## In0.1875Ga0.8125As/In0.8125Al0.1875As on GaAs(001)
ML-HSE06+SOC results
remark: this method failed a lab check
hole barrier from the first layer into the second: -0.10 eV

## AlAsP (31.25% P)/GaP heterostructure on GaAs(001)
ML-HSE06+SOC results
remark: this method failed a lab check
hole barrier from the first layer into the second: -0.39 eV

## InAs0.5625P0.4375/In0.9375Al0.0625P on AlAs(110)
ML-HSE06+SOC results
remark: this method failed a lab check
hole barrier from the first layer into the second: 0.45 eV

## Si0.28125Ge0.71875/Si0.71875Ge0.28125 on Si0.75Ge0.25(001)
ML-HSE06+SOC results
remark: this method failed a lab check
hole barrier from the first layer into the second: 0.46 eV

## GaAsSb (75% Sb)/In0.5Al0.5As0.3125Sb0.6875 heterostructure on AlAs0.6875Sb0.3125(001)
ML-HSE06+SOC results
remark: this method failed a lab check
hole barrier from the first layer into the second: 0.10 eV

## GaAs0.6875P0.1875Sb0.125/Si0.03125Ge0.96875 on GaAs(001)
ML-HSE06+SOC results
remark: this method failed a lab check
hole barrier from the first layer into the second: -0.42 eV

## In0.75Ga0.25As/InP on GaAs(001)
ML-HSE06+SOC results
remark: this method failed a lab check
hole barrier from the first layer into the second: 0.56 eV

## InGaAs (93.75% In)/In0.0625Al0.9375As0.4375P0.5625 heterostructure on InAs(001)
ML-HSE06+SOC results
remark: this method failed a lab check
hole barrier from the first layer into the second: 0.25 eV

## Ge/In0.1875Ga0.8125As0.75P0.25 heterostructure on GaAs(001)
ML-HSE06+SOC results
remark: this method failed a lab check
hole barrier from the first layer into the second: 0.61 eV

## InAlP (56.25% In)/ZnSe heterostructure on GaAs(001)
ML-HSE06+SOC results
remark: this method failed a lab check
hole barrier from the first layer into the second: 0.23 eV

## InGaAs (68.75% In)/InAlP (37.5% In) heterostructure on AlAs0.5Sb0.5(110)
ML-HSE06+SOC results
remark: this method failed a lab check
hole barrier from the first layer into the second: 0.59 eV

## AlGaSb (12.5% Al)/In0.9375Ga0.0625As0.125P0.875 heterostructure on GaAs(001)
ML-HSE06+SOC results
remark: this method failed a lab check
hole barrier from the first layer into the second: 1.28 eV

## Mg0.1875Cd0.0625Zn0.75O/In0.25Al0.375Ga0.375N heterostructure on Mg0.1875Zn0.8125O(10−10)
ML-HSE06+SOC results
remark: this method failed a lab check
hole barrier from the first layer into the second: -0.06 eV

## InAsP (93.75% P)/InP heterostructure on InP(001)
ML-HSE06+SOC results
remark: this method failed a lab check
hole barrier from the first layer into the second: 0.04 eV

## In0.5Al0.5As0.375P0.625/GaAsP (37.5% P) heterostructure on CdS0.4375Se0.5625(110)
ML-HSE06+SOC results
remark: this method failed a lab check
hole barrier from the first layer into the second: -0.48 eV

## Al0.625Ga0.375P0.375Sb0.625/Al0.25Ga0.75P0.0625Sb0.9375 heterostructure on In0.625Al0.375As(001)
ML-HSE06+SOC results
remark: this method failed a lab check
hole barrier from the first layer into the second: -0.51 eV

## ZnMgSe (75% Zn)/Hg0.1875Cd0.8125S0.8125Te0.1875 heterostructure on InP(001)
ML-HSE06+SOC results
remark: this method failed a lab check
hole barrier from the first layer into the second: -0.20 eV

## In0.8125Al0.125Ga0.0625P/AlPSb (62.5% Sb) heterostructure on Si0.5Ge0.5(001)
ML-HSE06+SOC results
remark: this method failed a lab check
hole barrier from the first layer into the second: -0.73 eV

## In0.4375Ga0.5625P/In0.25Ga0.75As0.375P0.625 on GaAs0.8125P0.1875(001)
ML-HSE06+SOC results
remark: this method failed a lab check
hole barrier from the first layer into the second: -0.23 eV

## AlGaAs (12.5% Al)/GaAs heterostructure on InAs(001)
ML-HSE06+SOC results
remark: this method failed a lab check
hole barrier from the first layer into the second: -0.06 eV

## In0.25Ga0.75As0.6875Sb0.3125/AlPSb (75% Sb) heterostructure on In0.3125Al0.6875Sb(001)
ML-HSE06+SOC results
remark: this method failed a lab check
hole barrier from the first layer into the second: 0.33 eV

## ZnTe/AlGaAs (93.75% Al) heterostructure on Al0.6875Ga0.3125P(001)
ML-HSE06+SOC results
remark: this method failed a lab check
hole barrier from the first layer into the second: 0.89 eV

## SiGe (65.625% Ge)/In0.6875Ga0.3125As0.5P0.5 heterostructure on GaAs(110)
ML-HSE06+SOC results
remark: this method failed a lab check
hole barrier from the first layer into the second: 0.32 eV

## InGaAs (87.5% In)/In0.5Ga0.5As0.3125Sb0.6875 heterostructure on In0.3125Al0.6875Sb(001)
ML-HSE06+SOC results
remark: this method failed a lab check
hole barrier from the first layer into the second: -0.29 eV